Every entry in this file is a machine-learned estimate of what the listed functional would return, not a calculated or measured result. Some random noise has been added.

The segregation energy (energy change on moving the dopant from inside the semiconductor to its most stable interface site) obtained with ML-predicted r2SCAN for the Pd interstitial at the boundary between Si(111) and a film of LaNi3 (remark: an idealized interface) is -2.0 eV.
As for an interface between Ni3Ge and Ge(111) containing one In atom in place of a host Ge atom (remark: an idealized interface), the interface segregation energy (referenced to the dopant inside the semiconductor, negative if the best interface site attracts it) with ML-predicted r2SCAN comes out at -0.8 eV.
With ML-predicted r2SCAN, the dopant segregation energy (best interface site relative to the semiconductor interior, negative if the interface is preferred) for Zn at a site normally held by Ge at the interface of Ga (α-gallium) on Ge(001) (remark: an idealized interface) is 0.1 eV.
The table lists the ML-predicted r2SCAN+rVV10 relaxed film-substrate work of separation for the Tl(0001)/TaC(001) (rock salt structure) boundary decorated with Cl at an areal density of 6.0 nm^-2 (remark: this method has passed no lab check, and failed one on pairs that react) as 0.8 J/m².
Turning to the nearest-neighbour configuration of substitutional Ti on the Te site and an added Co atom on top of the layer in monolayer MoTe2, the ML-predicted HSE06 pair binding energy (neutral charge states, negative if unbound) amounts to 1.3 eV.
The value we adopt for the ML-predicted r2SCAN+rVV10 work of separation (relaxed, with the impurity staying on whichever surface gives the lower energy) of Ta(110) on C-ended Ti3AlC(111) (antiperovskite structure) with S at a coverage of 0.38 ML where the two meet (remark: this method has passed no lab check, and failed one on pairs that react) is 2.9 J/m².
For Sr on the Ge sublattice next to a vacancy left by a missing Ge atom in GeO2 (P42/mnm), the binding energy (neutral pair relative to its separate neutral parts, positive if bound) expected from ML-predicted HSE06 is about 1.7 eV.
As for a monovacancy with two Al substituted in its first shell in Si (Fd-3m) with one Fe atom in an interstitial position attached (remark: all defects neutral), the interstitial-to-cluster binding energy with ML-predicted HSE06 comes out at about 2.68 eV.
For a defect pair in SiGe (F-43m) with an extra Fe atom between lattice sites next to the Se_Si substitutional defect, ML-predicted HSE06 gives the pair dissociation energy (energy needed to split the neutral pair into isolated neutral defects) as 0.45 eV.
ML-predicted r2SCAN | Nb(110) on YB-ended YB2(11-21) (aluminium diboride structure) with N at a coverage of 0.83 ML trapped beneath the film (remark: not checked against measurements) | work of adhesion (energy per area to part the interface into relaxed surfaces, leaving the impurity where the energy is lower) | 2.63 J/m²
Property: interface segregation energy (referenced to the dopant inside the semiconductor, negative if the best interface site attracts it); system: the amorphous Ga0.9Al0.1O1.5/Si(001) heterointerface hosting the Ni interstitial (remark: an idealized interface; a learned potential made the glass); ML-predicted r2SCAN value: -0.41 eV.
For Al occupying one Si site at the interface that Si(110) forms with NbPt2 (remark: an idealized interface), we find the ML-predicted r2SCAN segregation energy (best interface site versus semiconductor bulk, negative values favour pile-up) to be -2.00 eV.
If you need the interstitial trapping energy for the complex formed when a single Ta interstitial joins a complex of one vacancy and one S on adjoining lattice sites in Ge (remark: all defects neutral), ML-predicted HSE06 gives about 2.8 eV.
If ML-predicted r2SCAN is used for Ta-ended TaB2(0001) (aluminium diboride structure) covered first with O at an areal density of 9.1 nm^-2 and then with Pb(001) (remark: not checked against measurements), the resulting interfacial work of separation is about 0.6 J/m2.
